Crystal; Symmetry; Theory; Formation energy per atom including spin-orbit coupling [eV atom⁻¹]
CsGdS3Zn; Cmcm; ML-r2SCAN+rVV10; -1.77
Br11Fe2MnSe; Cm; ML-r2SCAN+U+rVV10; -0.56